# Predictions of a model fitted to DFT for possibly hypothetical materials (not first-principles results)

AlSiAs (space group R3m) by ML-HSEsol -> static permittivity 10.5
Cd(OH)₂·H₂O (space group P1) by ML-DFT (r2SCAN) -> static permittivity 6.6